Compound, Space group, Method, Bandgap calculated with spin–orbit coupling (SOC) [eV]
Hg₃Bi₄Ge₂, P1̄, ML-hybrid DFT (HSE06), 0.00
Mg₈Hg₃SnS₁₂, P1, ML-r2SCANh, 1.84
Zn₄B₆O₁₂Se, P1, ML-hybrid DFT (HSE06), 5.70
Y₅GaCu₆Ge₆Te₁₃, Fmmm, ML-r2SCAN+rVV10, 0.06
C6H8N2O4, P21/c, ML-hybrid DFT (HSE06), 3.58
Rb₄Eu₂UGe₄O₁₆, P1̄, ML-DFT (r2SCAN), 0.55
Mg₂ZrTi, P4mm, ML-DFT (r2SCAN), 0.00
KMgPuF₆, Im3̄m, ML-DFT (r2SCAN), 0.85
RbCuZrSeS2, Cmcm, ML-hybrid DFT (HSE06), 1.14
Cs₂ReH₉, P6̄2m, ML-hybrid DFT (HSE06), 6.03
Sn₄Te₃WSe₄, P2₁/c, ML-hybrid DFT (HSE06), 0.35
Sc₃Mn₈Zn, P3m1, ML-DFT (r2SCAN), 0.00
C10H10Be2N2O3, P-1, ML-hybrid DFT (HSE06), 3.86
Zn2CaGeSeS3, Cm, ML-hybrid DFT (HSE06), 1.99
Ba6TeS5, C2/m, ML-r2SCAN+rVV10, 2.14
Bi₂RhIrSe₂, P2₁, ML-hybrid DFT (HSE06), 0.64